Estimates from a network trained on simulations:

## Mo5W4Cr (P4/mmm, No. 123)
ML-DFT-r2SCAN results
logarithmic derivative of the magnetic moment with respect to volume: 9.56

## Ca4NiZn (C2/c, No. 15)
ML-DFT-r2SCAN results
logarithmic derivative of the magnetic moment with respect to volume: 1.83

## Ca2MnIr4Si3 (P-4m2, No. 115)
ML-DFT-r2SCAN results
logarithmic derivative of the magnetic moment with respect to volume: 0.61

## Na2EuBr5 (Pnma, No. 62)
ML-DFT-r2SCAN results
logarithmic derivative of the magnetic moment with respect to volume: 0.12

## NiPt2Ge4 (C2/m, No. 12)
ML-DFT-r2SCAN results
logarithmic derivative of the magnetic moment with respect to volume: 2.95

## Co2ReB3RuC (R3m, No. 160)
ML-DFT-r2SCAN results
logarithmic derivative of the magnetic moment with respect to volume: 7.66

## LaCo3PdC (P6/mmm, No. 191)
ML-DFT-r2SCAN results
logarithmic derivative of the magnetic moment with respect to volume: 1.75

## Ra4Ni3TiS9 (Pm-3n, No. 223)
ML-DFT-r2SCAN results
logarithmic derivative of the magnetic moment with respect to volume: 0.82

## Li8AlV7B24 (P2/c, No. 13)
ML-DFT-r2SCAN results
logarithmic derivative of the magnetic moment with respect to volume: 4.83

## C8K12Br2NiO4S2 (P21, No. 4)
ML-r2SCAN+rVV10 results
logarithmic derivative of the magnetic moment with respect to volume: 0.08

## Mn17Nb6Co3Si7B2 (P2/m, No. 10)
ML-DFT-r2SCAN results
logarithmic derivative of the magnetic moment with respect to volume: 1.57

## Fe11Si (Cmmm, No. 65)
ML-DFT-r2SCAN results
logarithmic derivative of the magnetic moment with respect to volume: 0.68

## Co3Ir (R-3m, No. 166)
ML-DFT-r2SCAN results
logarithmic derivative of the magnetic moment with respect to volume: 0.64

## Ca6La2InCu2 (Pm, No. 6)
ML-DFT-r2SCAN results
logarithmic derivative of the magnetic moment with respect to volume: 0.62

## Ni5V(AsSe4)6 (R3, No. 146)
ML-r2SCAN+U results
logarithmic derivative of the magnetic moment with respect to volume: 0.90